Approximate values from a learned model for known or invented materials (not simulated directly).

With ML-hybrid DFT (HSE06), we obtain for a (010)-oriented surface of monoclinic BaCaSb2O5 (P21/c) (from the bulk band edges) an ionization potential of 5.3 eV.
With ML-hybrid DFT (HSE06), we obtain for the (110) surface of Y2(SiN2)3 (C2/m) (from the bulk band edges) an ionization potential of 5.3 eV.